A fitted model's guesses for known or invented materials

ML-HSE06 + SOC run on In0.4375Ga0.5625As/AlP0.6875Sb0.3125 heterostructure grown on GaAs0.875Sb0.125(110) (remark: this method failed a lab check) finished: electron barrier from the first layer into the second = 0.31 eV
ML-r²SCAN+rVV10 run on CeMn2I6Cl9 [R3] finished: predicted band gap = 0.00 eV
ML-HSE06 with spin-orbit coupling where it matters, over all directions run on monoclinic AgZn2GaSe4 [Cm] finished: mean electron effective mass = 0.126 m_e
ML-r²SCAN run on tetragonal Sr3Tc3Rh3BrCl2 [P4/nmm] finished: shear modulus = 28.5 GPa
an ML model of a learned potential run on amorphous As21Ge10S69 finished: density = 2.61 g/cm³
ML-r²SCAN run on rhombohedral YInN2 [R-3m], neutral V_N, μ_N at the N-rich limit finished: formation energy = 2.69 eV
ML-r²SCAN run on tetragonal Be2GeSiN4 [I-42m] finished: electronic permittivity by r2SCAN = 4.67
ML-r²SCAN run on SmTiGe [P4/nmm] finished: bulk modulus = 86 GPa
ML-r²SCAN run on Ru impurity in Al at T = 650 K finished: free energy of segregation to grain boundaries = -0.48 eV
an ML model of a dielectric-dependent hybrid + SOC run on PbHfO3/PbTiO3 on NdScO3(001) (remark: this method failed a lab check) finished: electron barrier from the first layer into the second = -0.77 eV
ML-r²SCAN run on orthorhombic Sr3La3YbNi6P7 [Pmmn] finished: shear modulus = 47.5 GPa
ML-r²SCAN run on orthorhombic FePd3Pt2 [Cmmm], (201) face finished: work function = 5.04 eV
ML-r²SCAN run on orthorhombic SnTi3O8 [Immm] finished: mean linear thermal expansion at 300 K = 7.4 ppm/K
ML-r²SCAN run on orthorhombic Y2Ta5Zn8Ge5 [Pnma], (001) face finished: surface energy = 1.65 J/m2
ML-r²SCAN+rVV10 with HSE06 band edges run on film of C49 ZrSi2(010) on tetragonal ZrO2(100), coincidence cell 2 (remark: this method failed a lab check) finished: electron barrier = 1.16 eV
ML-r²SCAN run on orthorhombic Y3Lu3Mg2C6 [C222_1] finished: phonon-limited resistivity at 300 K = 77 μΩ cm
ML-HSE run on rhombohedral Lu2ZnCr3RhO8 [R-3m], (0001) face, from the bulk band edges finished: ionization energy = 4.73 eV
ML-HSE06 on a learned potential's paths run on rhombohedral ordered MgTe0.25Se0.75 [R3m], migration of the Mg vacancy, ion charge: 2, path: the easiest finished: migration barrier = 0.76 eV
ML-r²SCAN+rVV10 run on hexagonal InBSe2 [P6_3mc] finished: predicted band gap = 1.06 eV
ML-r²SCAN+rVV10 with HSE06 band edges run on film of trigonal Ta2C(0001) on rock-salt MgO(100) (remark: this method failed a lab check) finished: electron barrier = 2.74 eV
ML-r²SCAN run on tetragonal ordered Hf0.5Ti0.5C [P4/mmm], hafnium–titanium anti-site defect pair, charge: 0 finished: energy to exchange two nearby atoms = 0.03 eV
ML-r²SCAN run on Ag2InF5 [Cmcm], (130) surface finished: ionization energy = 6.70 eV
ML-r²SCAN with HSE06 band edges run on triclinic Ag2PO2(AsO4) [P-1], P_As, under the most favorable growth conditions for the defect (remark: further charges may be stable) finished: formation energy with Fermi level in mid gap = 0.29 eV
ML-r²SCAN with HSE06 band edges run on YOF [P21/c], Mg on Y's site, in the growth that favours it most (remark: further charges may be stable) finished: formation energy with Fermi level in mid gap = 0.52 eV
ML-r²SCAN run on CaNiCu [Imma], Ni and Ca on each other's sites, charge: 0 finished: energy to exchange two nearby atoms = 1.94 eV
ML-r²SCAN run on orthorhombic Nb3Fe2Au3 [Immm] finished: bulk modulus = 167 GPa
an ML model of a learned potential run on a-Ga7Si26As28Se39 finished: density = 3.79 g/cm³
ML-r²SCAN+rVV10 run on rhombohedral Sb2Se2S [R3m] finished: hole mass = 0.41 m_e
ML-r²SCAN+rVV10 run on hexagonal SrZnIn2Ga2 [P6_3mc] finished: formation energy = -0.28 eV/atom
ML-r²SCAN run on monoclinic Ba2Hf3O8 [C2/m] finished: mean lattice thermal conductivity with one isotope of each element at 300 K by the Boltzmann equation in r2SCAN = 5.4 W/(m K)
ML-r²SCAN+rVV10 with HSE06 band edges run on orthorhombic K2Se3(100)/cubic SrZrO3(110) finished: valence offset (film less substrate) = 1.88 eV
ML-r²SCAN+rVV10 with HSE06 band edges run on film of trigonal TiTe2(0001) on β-BaO2H2(10-1) (remark: this method failed a lab check) finished: electron barrier = 4.85 eV